Predictions of a model fitted to DFT for materials that may not exist (not first-principles results)

ML-r²SCAN+U run on MgMnF₆ [R3̄, No. 148] finished: hole eff. mass = 8.5 m_e
ML-DFT (r2SCAN) run on Ti₃W–a-ZrO₂ interface (remark: a learned potential made the glass; this method failed a lab check) finished: effective work function = 3.76 eV
ML-DFT (r2SCAN) run on SnB₃SbMo₉ [F4̄3m, No. 216] finished: plasma frequency ωp = 3.98 eV
ML-r²SCAN with HSE06 band edges run on TmAgSe₂ [P2₁2₁2₁, No. 19], Hᵢ, in the growth that favours it most (remark: further charges may be stable) finished: defect formation energy at mid-gap = 1.82 eV
ML-PBEsol+U run on Hf3O5 [C2/c] (remark: without LO-TO splitting) finished: top zone-centre optical mode = 697 1/cm
ML-r²SCAN+rVV10 with HSE06 band edges run on Cr(110)–rock salt-structured NaCl(110) interface finished: n-type barrier height = 1.68 eV
ML-RPBE run on RhTe2 [P-3m1], (11-21) surface finished: oxygen adsorption energy calculated with the RPBE functional = 1.76 eV
ML-r²SCAN+rVV10 run on film of GaSe(0001) (P6̄m2) on AgAlTe₂(101) (I4̄2d) (remark: this method failed a lab check) finished: ideal work of separation (W_sep) = 0.16 J m-2
ML-r²SCAN+rVV10 run on SrLiPa₂Pb₄Se₁₀(011̄2) [P3m1, No. 156] finished: E_vac − EF = 4.02 eV
ML-r²SCAN+rVV10 run on Na₂BeTe₂(1 2 1) [Ibam, No. 72] finished: E_surf = 0.36 J m-2
ML-r²SCAN with HSE06 band edges run on Ca₂In/InAlAs₂(001) interface (remark: this method failed a lab check) finished: n-type barrier height = 0.13 eV
ML-HSE06 with spin–orbit coupling run on interface of Ge₀.₈₄₃₇₅Si₀.₁₅₆₂₅ with Ge₀.₂₅Si₀.₇₅, strained to Ge (110) (remark: this method failed a lab check) finished: VBO (Si₀.₁₅₆₂₅Ge₀.₈₄₃₇₅ relative to Si₀.₇₅Ge₀.₂₅) = 0.34 eV
ML-DFT (r2SCAN) run on amorphous SiO₂/HfO₂ with a mixed-oxide dipole layer (75% Tb, 25% Sn) (remark: a learned potential made the glass; this method failed a lab check; the HfO2 is largely crystalline) finished: Vth shift = -0.333 V
ML-DFT (r2SCAN) run on AmLuO₃ [R3̄, No. 148] finished: static dielectric constant κ = 18.6
ML-HSE06 with spin–orbit coupling run on interface of In₀.₀₆₂₅Al₀.₈₁₂₅Ga₀.₁₂₅As with GaAs, strained to GaAs (110) (remark: this method failed a lab check) finished: VBO (In₀.₀₆₂₅Al₀.₈₁₂₅Ga₀.₁₂₅As relative to GaAs) = -0.42 eV
ML-r²SCAN+rVV10 with HSE06 band edges run on W(111) (Pm3̄n)/Na₂PtO₂(001) (Immm) Schottky contact (remark: this method failed a lab check) finished: n-type barrier height = 1.04 eV
ML-DFT (r2SCAN) run on MgZnO₂ [Pna2₁, No. 33], at 300 K finished: isotopically pure lattice thermal conductivity = 26.8 W/m·K
ML-r²SCAN+rVV10 run on C8H4O8Pb2 [P-1], neutral Pb vacancy, Pb-rich finished: ΔEf = 5.06 eV
ML-DFT (r2SCAN) run on Cr [Im3̄m, No. 229], Zn as a dilute alloying solute finished: enthalpy of dissolution of the solute from its elemental form = 0.48 eV
ML-DFT (r2SCAN) run on YScV₂O₈ [I4̄m2, No. 119] finished: conduction-band effective mass = 1.11 m_e
ML-hybrid DFT (HSE06) run on Sr₂Zn₂O₂SeS [P3m1, No. 156], Te_{O} (remark: further charges may be stable) finished: charge-state transition level (0/−1) referenced to the VBM = 3.43 eV
an ML model of a dielectric-dependent hybrid with spin–orbit coupling run on interface of NaNbO₃ with KNb₀.₂₅Ta₀.₇₅O₃, strained to PbSnO₃ (001) (remark: this method failed a lab check) finished: VBO (NaNbO₃ relative to KTa₀.₇₅Nb₀.₂₅O₃) = 0.16 eV
ML-hybrid DFT (HSE06) run on glassy Si₁₃As₁₀Te₇₇ (remark: a learned potential made the glass) finished: estimated Eg excluding tail states = 1.38 eV
ML-r²SCAN+U run on Ti₇Al₉Fe₂Se₂₆ [P2₁/m, No. 11] finished: bulk elastic modulus = 44.6 GPa
ML-r²SCAN with hybrid band edges run on amorphous NbTbO4 on monolayer MoS2 (remark: a learned potential made the glass; this method failed a lab check; 4f levels left out) finished: electron barrier height = 1.74 eV
ML-DFT (r2SCAN) run on Ga5SbAs4 [I-4m2] finished: G-modulus = 43.9 GPa
ML-DFT (r2SCAN) run on ZrVRe₂(1 1 1) [Fm3̄m, No. 225] finished: E_surf = 2.99 J m-2
ML-DFT (r2SCAN) run on TlPb₂AcSe₄(0 1 0) [Cmmm, No. 65] finished: E_surf = 0.23 J m-2
ML-r²SCAN+U run on Ga2AlNb3O12 [C2/m] finished: high-frequency relative permittivity = 4.61
ML-DFT (r2SCAN) run on Li₂SeS [P3̄m1, No. 164], temperature: 300 finished: direction-averaged phonon thermal conductivity of the isotopically pure crystal at 300 K from the Boltzmann transport equation with r2SCAN = 2.84 W/m·K
ML-hybrid DFT (HSE06) run on C₇H₁₉IN₂ [P2₁, No. 4] finished: estimated E_gap = 5.88 eV
ML-r²SCAN with HSE06 band edges run on WIr₃/3C-SiC(100) interface (remark: this method failed a lab check) finished: n-type barrier height = 0.76 eV